Output of a DFT surrogate for possibly hypothetical materials (not simulated directly)

the SrHfO$_{3}$/Ba$_{0.5}$Ca$_{0.5}$SnO$_{3}$ interface on SrZr$_{0.75}$Sn$_{0.25}$O$_{3}$(001) was studied in an ML model of a dielectric-dependent hybrid with spin–orbit coupling (remark: this method failed a lab check), where its ΔE$_{c}$ (Ba$_{0.5}$Ca$_{0.5}$SnO$_{3}$ relative to SrHfO$_{3}$) equals -2.80 eV.
Within an ML model of a dielectric-dependent hybrid with spin–orbit coupling, Sr0.5Pb0.5HfO3/PbZrO3 on PbHfO3(001) (remark: this method failed a lab check) is found to have a ΔE$_{c}$ (PbZrO$_{3}$ relative to Sr$_{0.5}$Pb$_{0.5}$HfO$_{3}$) of -0.78 eV.
Within an ML model of a dielectric-dependent hybrid with spin–orbit coupling, PbHf0.5Ti0.5O3/Ba0.5Pb0.5ZrO3 on Ba0.5Pb0.5Hf0.75Ti0.25O3(001) (remark: this method failed a lab check) is found to have a ΔE$_{c}$ (Ba$_{0.5}$Pb$_{0.5}$ZrO$_{3}$ relative to PbHf$_{0.5}$Ti$_{0.5}$O$_{3}$) of 0.79 eV.
the β-Al$_{1.5}$In$_{0.25}$Ga$_{0.25}$O$_{3}$/β-AlGaO$_{3}$ interface on β-Al$_{1.25}$In$_{0.25}$Ga$_{0.5}$O$_{3}$(001) was studied in an ML model of a dielectric-dependent hybrid with spin–orbit coupling (remark: this method failed a lab check), where its ΔE$_{c}$ (β-AlGaO$_{3}$ relative to β-Al$_{1.5}$In$_{0.25}$Ga$_{0.25}$O$_{3}$) equals 0.06 eV.
the K$_{0.5}$Na$_{0.5}$TaO$_{3}$/BaZr$_{0.25}$Sn$_{0.75}$O$_{3}$ interface on SrTiO$_{3}$(001) was studied in an ML model of a dielectric-dependent hybrid with spin–orbit coupling (remark: this method failed a lab check), where its ΔE$_{c}$ (BaZr$_{0.25}$Sn$_{0.75}$O$_{3}$ relative to K$_{0.5}$Na$_{0.5}$TaO$_{3}$) equals 1.03 eV.
Within an ML model of a dielectric-dependent hybrid with spin–orbit coupling, the SrHfO$_{3}$/PbHf$_{0.75}$Ti$_{0.25}$O$_{3}$ interface on LaScO$_{3}$(001) (remark: this method failed a lab check) is found to have a ΔE$_{c}$ (PbHf$_{0.75}$Ti$_{0.25}$O$_{3}$ relative to SrHfO$_{3}$) of -1.83 eV.
Within an ML model of a dielectric-dependent hybrid with spin–orbit coupling, the Ba$_{0.5}$Pb$_{0.5}$Sn$_{0.5}$Ti$_{0.5}$O$_{3}$/Ba$_{0.5}$Sr$_{0.5}$TiO$_{3}$ interface on PbHf$_{0.75}$Sn$_{0.25}$O$_{3}$(001) (remark: this method failed a lab check) is found to have a ΔE$_{c}$ (Ba$_{0.5}$Sr$_{0.5}$TiO$_{3}$ relative to Ba$_{0.5}$Pb$_{0.5}$Sn$_{0.5}$Ti$_{0.5}$O$_{3}$) of -0.86 eV.
La0.5Bi0.5Al0.5Sc0.5O3/NaTa0.5Sb0.5O3 on PbSnO3(001) was studied in an ML model of a dielectric-dependent hybrid with spin–orbit coupling (remark: this method failed a lab check), where its ΔE$_{c}$ (NaTa$_{0.5}$Sb$_{0.5}$O$_{3}$ relative to La$_{0.5}$Bi$_{0.5}$Al$_{0.5}$Sc$_{0.5}$O$_{3}$) equals -0.04 eV.
Within an ML model of a dielectric-dependent hybrid with spin–orbit coupling, the β-(Al$_{0.75}$Ga$_{0.25}$)$_{2}$O$_{3}$/β-Al$_{0.75}$In$_{0.5}$Ga$_{0.75}$O$_{3}$ interface on β-Al$_{0.75}$Ga$_{1.25}$O$_{3}$(001) (remark: this method failed a lab check) is found to have a ΔE$_{c}$ (β-Al$_{0.75}$In$_{0.5}$Ga$_{0.75}$O$_{3}$ relative to β-Al$_{1.5}$Ga$_{0.5}$O$_{3}$) of -1.37 eV.
Within an ML model of a dielectric-dependent hybrid with spin–orbit coupling, the La$_{0.5}$Bi$_{0.5}$Al$_{0.75}$Sc$_{0.25}$O$_{3}$/LaAlO$_{3}$ interface on YAl$_{0.25}$Lu$_{0.75}$O$_{3}$(001) (remark: this method failed a lab check) is found to have a ΔE$_{c}$ (LaAlO$_{3}$ relative to La$_{0.5}$Bi$_{0.5}$Al$_{0.75}$Sc$_{0.25}$O$_{3}$) of 1.08 eV.
the Ba$_{0.5}$Sr$_{0.5}$TiO$_{3}$/CaHfO$_{3}$ interface on SrTiO$_{3}$(001) was studied in an ML model of a dielectric-dependent hybrid with spin–orbit coupling (remark: this method failed a lab check), where its ΔE$_{c}$ (CaHfO$_{3}$ relative to Ba$_{0.5}$Sr$_{0.5}$TiO$_{3}$) equals 2.74 eV.
Within an ML model of a dielectric-dependent hybrid with spin–orbit coupling, the CaHfO$_{3}$/SrHf$_{0.25}$Ti$_{0.75}$O$_{3}$ interface on SrTiO$_{3}$(001) (remark: this method failed a lab check) is found to have a ΔE$_{c}$ (SrHf$_{0.25}$Ti$_{0.75}$O$_{3}$ relative to CaHfO$_{3}$) of -2.62 eV.
the Sr$_{0.5}$Pb$_{0.5}$Zr$_{0.25}$Ti$_{0.75}$O$_{3}$/PbHf$_{0.25}$Ti$_{0.75}$O$_{3}$ interface on SrZrO$_{3}$(001) was studied in an ML model of a dielectric-dependent hybrid with spin–orbit coupling (remark: this method failed a lab check), where its ΔE$_{c}$ (PbHf$_{0.25}$Ti$_{0.75}$O$_{3}$ relative to Sr$_{0.5}$Pb$_{0.5}$Zr$_{0.25}$Ti$_{0.75}$O$_{3}$) equals -0.14 eV.
Within an ML model of a dielectric-dependent hybrid with spin–orbit coupling, the LaGaO$_{3}$/Ba$_{0.5}$Ca$_{0.5}$HfO$_{3}$ interface on BaTiO$_{3}$(001) (remark: this method failed a lab check) is found to have a ΔE$_{c}$ (Ba$_{0.5}$Ca$_{0.5}$HfO$_{3}$ relative to LaGaO$_{3}$) of 0.11 eV.
La0.5Y0.5Al0.5In0.5O3/BiGaO3 on K0.5Ag0.5NbO3(001) was studied in an ML model of a dielectric-dependent hybrid with spin–orbit coupling (remark: this method failed a lab check), where its ΔE$_{c}$ (BiGaO$_{3}$ relative to La$_{0.5}$Y$_{0.5}$Al$_{0.5}$In$_{0.5}$O$_{3}$) equals -1.94 eV.
the PbTiO$_{3}$/La$_{0.5}$Y$_{0.5}$LuO$_{3}$ interface on AgTaO$_{3}$(001) was studied in an ML model of a dielectric-dependent hybrid with spin–orbit coupling (remark: this method failed a lab check), where its ΔE$_{c}$ (La$_{0.5}$Y$_{0.5}$LuO$_{3}$ relative to PbTiO$_{3}$) equals 3.60 eV.
Within an ML model of a dielectric-dependent hybrid with spin–orbit coupling, the β-(Al$_{0.125}$Ga$_{0.875}$)$_{2}$O$_{3}$/β-Al$_{0.75}$In$_{0.5}$Ga$_{0.75}$O$_{3}$ interface on β-Al$_{0.75}$Ga$_{1.25}$O$_{3}$(010) (remark: this method failed a lab check) is found to have a ΔE$_{c}$ (β-Al$_{0.75}$In$_{0.5}$Ga$_{0.75}$O$_{3}$ relative to β-Al$_{0.25}$Ga$_{1.75}$O$_{3}$) of -0.38 eV.
Within an ML model of a dielectric-dependent hybrid with spin–orbit coupling, the BiScO$_{3}$/AgTaO$_{3}$ interface on PrScO$_{3}$(001) (remark: this method failed a lab check) is found to have a ΔE$_{c}$ (AgTaO$_{3}$ relative to BiScO$_{3}$) of -0.36 eV.
Within an ML model of a dielectric-dependent hybrid with spin–orbit coupling, KTaO3/Ca0.5Pb0.5Hf0.75Ti0.25O3 on BiSc0.5In0.5O3(001) (remark: this method failed a lab check) is found to have a ΔE$_{c}$ (Ca$_{0.5}$Pb$_{0.5}$Hf$_{0.75}$Ti$_{0.25}$O$_{3}$ relative to KTaO$_{3}$) of 0.70 eV.
Within an ML model of a dielectric-dependent hybrid with spin–orbit coupling, the BiScO$_{3}$/YLuO$_{3}$ interface on LaYO$_{3}$(001) (remark: this method failed a lab check) is found to have a ΔE$_{c}$ (YLuO$_{3}$ relative to BiScO$_{3}$) of 2.67 eV.
the SrHf$_{0.5}$Ti$_{0.5}$O$_{3}$/KTa$_{0.25}$Nb$_{0.75}$O$_{3}$ interface on SrZrO$_{3}$(001) was studied in an ML model of a dielectric-dependent hybrid with spin–orbit coupling (remark: this method failed a lab check), where its ΔE$_{c}$ (KTa$_{0.25}$Nb$_{0.75}$O$_{3}$ relative to SrHf$_{0.5}$Ti$_{0.5}$O$_{3}$) equals -1.37 eV.
the β-Al$_{0.25}$In$_{0.25}$Ga$_{1.5}$O$_{3}$/β-(In$_{0.125}$Lu$_{0.875}$)$_{2}$O$_{3}$ interface on β-Ga$_{2}$O$_{3}$(010) was studied in an ML model of a dielectric-dependent hybrid with spin–orbit coupling (remark: this method failed a lab check), where its ΔE$_{c}$ (β-In$_{0.25}$Lu$_{1.75}$O$_{3}$ relative to β-Al$_{0.25}$In$_{0.25}$Ga$_{1.5}$O$_{3}$) equals 1.10 eV.
Within an ML model of a dielectric-dependent hybrid with spin–orbit coupling, the β-(In$_{0.25}$Ga$_{0.75}$)$_{2}$O$_{3}$/β-Al$_{0.25}$In$_{0.5}$Ga$_{1.25}$O$_{3}$ interface on β-AlGaO$_{3}$(010) (remark: this method failed a lab check) is found to have a ΔE$_{c}$ (β-Al$_{0.25}$In$_{0.5}$Ga$_{1.25}$O$_{3}$ relative to β-In$_{0.5}$Ga$_{1.5}$O$_{3}$) of 0.21 eV.
LaInO3/BaHf0.5Sn0.5O3 on PbHfO3(001) was studied in an ML model of a dielectric-dependent hybrid with spin–orbit coupling (remark: this method failed a lab check), where its ΔE$_{c}$ (BaHf$_{0.5}$Sn$_{0.5}$O$_{3}$ relative to LaInO$_{3}$) equals 1.30 eV.